Output of a DFT surrogate for materials that may not exist.

an ML model of a learned potential run on amorphous Ga-Te-Ge (44 at.% Te and 10 at.% Ge, balance Ga) finished: density ρ = 5.1 g cm⁻³
an ML model of a learned potential run on amorphous silicon lanthanum magnesium oxide (La/(Si+La+Mg) = 0.37, Mg/(Si+La+Mg) = 0.19) finished: density ρ = 4.2 g cm⁻³
an ML model of a learned potential run on amorphous Si78Al17Ti5 oxide finished: density ρ = 2.2 g cm⁻³
an ML model of a learned potential run on amorphous Si35Sc31Ta30Al4 oxynitride with 10% N finished: density ρ = 4.6 g cm⁻³